Estimated by a model fitted to DFT

cubic CaO(100) covered by cubic YIr2(110) was studied in surrogate r2SCAN+rVV10 (remark: this method failed a lab check: work of separation), where its interfacial work of separation equals 1.19 J m-2.

rhombohedral Ni3C(01-12) covered by tetragonal Ni3P(101) was studied in surrogate r2SCAN+rVV10, where its interfacial work of separation equals 3.98 J m-2.

Within surrogate r2SCAN+rVV10, cubic SrTiO3(110) covered by fcc Co(100) (remark: this method failed a lab check: work of separation) is found to have an interfacial work of separation of 1.3 J m-2.

Within surrogate r2SCAN+rVV10, D03 LaMg3(110) covered by tetragonal FePd(101) is found to have an interfacial work of separation of 2.94 J m-2.

triclinic HfZrO4(101) [baddeleyite (-101)] covered by cubic Ge(111) was studied in surrogate r2SCAN+rVV10, where its interfacial work of separation equals 1.32 J m-2.

half-Heusler DyNiSb(110) covered by tetragonal HgCdTe2(001) [zincblende (100)] was studied in surrogate r2SCAN+rVV10, where its interfacial work of separation equals 1.11 J m-2.

Within surrogate r2SCAN+rVV10, Cmcm NiB(010) on Fd-3m Si(111) (remark: this method failed a lab check: work of separation) is found to have an interfacial work of separation of 2.52 J m-2.

delafossite PtCoO2(01-12) covered by tetragonal WSi2(001) was studied in surrogate r2SCAN+rVV10, where its interfacial work of separation equals 3.01 J m-2.

cubic AlP(100) covered by trigonal MgBe2N2(10-11) was studied in surrogate r2SCAN+rVV10, where its interfacial work of separation equals 1.12 J m-2.

cubic PbSe(110) covered by orthorhombic Gd3NbO7(100) was studied in surrogate r2SCAN+rVV10, where its interfacial work of separation equals 0.98 J m-2.

cubic HfN(100) covered by tetragonal W5Si3(100) was studied in surrogate r2SCAN+rVV10, where its interfacial work of separation equals 2.03 J m-2.

hexagonal MgB2(10-11) covered by B2 VTc(110) was studied in surrogate r2SCAN+rVV10, where its interfacial work of separation equals 4.29 J m-2.